Surrogate-model predictions

{"formula": "monoclinic hafnium oxide", "case": "defect pair of Ba on the Hf site and La on the Hf site", "xc": "ML-predicted DFT-HSE06", "association energy (neutral pair from neutral constituents, isolated defects minus complex) [eV]": 0.7}
{"formula": "wurtzite aluminum nitride", "case": "defect pair of Na on the Al site and the Mn interstitial", "xc": "ML-estimated DFT-HSE06", "association energy (EF at midgap, isolated defects minus complex) [eV]": 2.36}
{"formula": "hexagonal gallium nitride", "case": "defect pair of F on the N site and Ta on the Ga site", "xc": "surrogate DFT-HSE06", "remark": "shallow levels aren't counted", "(2+/4+) CTL below the CBM [eV]": 1.84}